Estimated by a model fitted to DFT

- Pt2Si3 (0001) deposited on PtIn2 (111): estimated r2SCAN+rVV10 interfacial work of separation 1.75 J/m^2
- NbIr3 (100) deposited on Ba3GeO (010): estimated r2SCAN+rVV10 (remark: this method failed a lab check: work of separation) interfacial work of separation 1.71 J/m^2
- ScB2 (10-11) deposited on La2BiO2 (103): estimated r2SCAN+rVV10 interfacial work of separation 1.82 J/m^2
- ZrSi (010) deposited on CaZn2As2 (0001): estimated r2SCAN+rVV10 (remark: this method failed a lab check: work of separation) interfacial work of separation 1.14 J/m^2
- Im-3m Fe(111) on Cmcm CrB(010): estimated r2SCAN+rVV10 interfacial work of separation 4.52 J/m^2
- LaRh (010) deposited on La2O2Te (102): estimated r2SCAN+rVV10 (remark: this method failed a lab check: work of separation) interfacial work of separation 0.88 J/m^2
- HoMg (100) deposited on Co2Si (001): estimated r2SCAN+rVV10 interfacial work of separation 3.65 J/m^2
- Im-3m V(110) on P-3m1 CaI2(0001): estimated r2SCAN+rVV10 (remark: this method failed a lab check: work of separation) interfacial work of separation 0.27 J/m^2
- R-3m KPrS2(10-14) on P42/mnm MgF2(100): estimated r2SCAN+rVV10 interfacial work of separation 0.42 J/m^2
- Al (100) deposited on Y5Ge3 (10-10): estimated r2SCAN+rVV10 interfacial work of separation 2.23 J/m^2
- Fd-3m Ge(111) on P-3m1 CaZn2As2(0001): estimated r2SCAN+rVV10 interfacial work of separation 1.28 J/m^2
- NbPd3 (001) deposited on TiH2 (101): estimated r2SCAN+rVV10 interfacial work of separation 3.19 J/m^2
- SrMg2Bi2 (10-11) deposited on TeO2 (101): estimated r2SCAN+rVV10 interfacial work of separation 0.88 J/m^2
- P63/mmc Ta2GaC(0001) on P63/mmc Lu(10-10): estimated r2SCAN+rVV10 interfacial work of separation 4.04 J/m^2
- P63/mmc MoTe2(0001) on Fm-3m KBr(110): estimated r2SCAN+rVV10 interfacial work of separation 0.22 J/m^2
- P63/mmc NbSe2(0001) on P6222 NbSi2(0001): estimated r2SCAN+rVV10 interfacial work of separation 1.35 J/m^2
- IrSi (101) deposited on TmIn3 (111): estimated r2SCAN+rVV10 interfacial work of separation 2.33 J/m^2
- tetragonal MoO2 (001) deposited on BaNiO3 (11-20): estimated r2SCAN+rVV10 (remark: this method failed a lab check: work of separation) interfacial work of separation 2 J/m^2
- Nb3Au (100) deposited on V3Si (100): estimated r2SCAN+rVV10 interfacial work of separation 4.3 J/m^2
- tetragonal PbTiO3 (100) deposited on BaCu2O2 (001): estimated r2SCAN+rVV10 interfacial work of separation 2.54 J/m^2
- TmTl (110) deposited on Ni2Ge (100): estimated r2SCAN+rVV10 interfacial work of separation 2.81 J/m^2
- YI3 (0001) deposited on CaZn2As2 (0001): estimated r2SCAN+rVV10 interfacial work of separation 0.28 J/m^2
- Co(0001) on ReB2(10−10) (rhenium diboride structure): estimated r2SCAN+rVV10 (remark: this method has passed no lab check, and failed one on pairs that react) interfacial work of separation 4.6 J/m^2
- Re (0001)/corundum-type Ga2O3 (11−20): estimated r2SCAN+rVV10 (remark: this method failed a lab check: a work of adhesion's change between two substrates) interfacial work of separation 2.04 J/m^2